Values estimated by a neural network for real and hypothetical materials (not simulated directly):

ML-r2SCAN+rVV10 run on amorphous Sn13Ge3Sb3Se81 (remark: a learned potential made the glass) finished: modulus of elasticity = 15.2 GPa
ML-r2SCAN+rVV10 run on amorphous SiYAlOxNy (Si:Y:Al = 47:43:10, O:N = 92:8) (remark: a learned potential made the glass) finished: modulus of elasticity = 102 GPa
ML-r2SCAN+rVV10 run on amorphous In70W16Ge14 oxide (remark: a learned potential made the glass) finished: modulus of elasticity = 90 GPa
ML-r2SCAN+rVV10 run on amorphous C0.68O0.32 (1.830 g/cm3) (remark: a learned potential made the glass) finished: modulus of elasticity = 91 GPa